Properties predicted by machine learning for materials that may not exist:

[ML-DFT (r2SCAN)] AlBiO5Sr2 in P21, monoclinic: clamped-ion dielectric permittivity ε(∞) = 3.69
[ML-r2SCAN+rVV10 and HSE06] FeNa3S3 in Pm, monoclinic: clamped-ion dielectric permittivity ε(∞) = 4.13
[ML-hybrid DFT (HSE06)] InSe2O5F in R-3m: clamped-ion dielectric permittivity ε(∞) = 3.00
[ML-DFT (r2SCAN)] MgTi2O5 (magnesium dititanate) in P21, monoclinic: clamped-ion dielectric permittivity ε(∞) = 4.85
[ML-hybrid DFT (HSE06)] F2NbO4V in P21, monoclinic: clamped-ion dielectric permittivity ε(∞) = 4.12
[ML-DFT (r2SCAN)] F3O2RbTe in P21/m, monoclinic: clamped-ion permittivity ε∞ computed with the r2SCAN functional = 2.35
[ML-hybrid DFT (HSE06)] LiAl2O2N in Cmc21: clamped-ion dielectric permittivity ε(∞) = 3.08
[ML-hybrid DFT (HSE06)] OSrTeZn in Cmcm, orthorhombic: clamped-ion dielectric permittivity ε(∞) = 5.66
[ML-DFT (r2SCAN)] BrHoO4Y2 in P3121, trigonal: clamped-ion dielectric permittivity ε(∞) = 3.87
[ML-DFT (r2SCAN)] CuLi3Na2O4 in C2/m, monoclinic: clamped-ion dielectric permittivity ε(∞) = 3.77
[ML-DFT (r2SCAN)] Cd2GeP4Si in I-4, tetragonal: clamped-ion dielectric permittivity ε(∞) = 10.1
[ML-DFT (r2SCAN)] HgTe4Zn3 in I-42m, tetragonal: clamped-ion permittivity ε∞ computed with the r2SCAN functional = 8.8
[ML-DFT (r2SCAN)] Ga8In3P12Tl in P1, triclinic: clamped-ion permittivity ε∞ computed with the r2SCAN functional = 9.9
[ML-hybrid DFT (HSE06)] CaSc5InTe10 in R3m: clamped-ion dielectric permittivity ε(∞) = 8.4
[ML-DFT (r2SCAN)] B3Cs3Se10 in Fdd2, orthorhombic: clamped-ion permittivity ε∞ computed with the r2SCAN functional = 4.35
[ML-DFT (r2SCAN)] Na4O8SiSn4 in I213, cubic: clamped-ion permittivity ε∞ computed with the r2SCAN functional = 4.39
[ML-r2SCANh] Ge2Na3Se6U in C2/m, monoclinic: clamped-ion dielectric permittivity ε(∞) = 8.1
[ML-DFT (r2SCAN)] Ba4Be3O16Zn9 in P21/m, monoclinic: clamped-ion permittivity ε∞ computed with the r2SCAN functional = 3.84
[ML-hybrid DFT (HSE06)] BCl2CsF4Pb in P-4m2, tetragonal: clamped-ion dielectric permittivity ε(∞) = 2.74
[ML-DFT (r2SCAN)] GeLaSe3 in P21/c, monoclinic: clamped-ion permittivity ε∞ computed with the r2SCAN functional = 7.76
[ML-HSE06, on the structure from r2SCANh] BaGe3O9Sn in P-6c2, hexagonal: optical dielectric constant ε∞ calculated with HSE06 = 2.91
[ML-r2SCAN+U and HSE06] Cl3ErO12 in P63/m, hexagonal: clamped-ion dielectric permittivity ε(∞) = 2.46
[ML-hybrid DFT (HSE06)] Rb6Te2O9 in C2/c: clamped-ion dielectric permittivity ε(∞) = 2.62
[ML-hybrid DFT (HSE06)] MnSTeZn in R3m, rhombohedral: clamped-ion dielectric permittivity ε(∞) = 6.08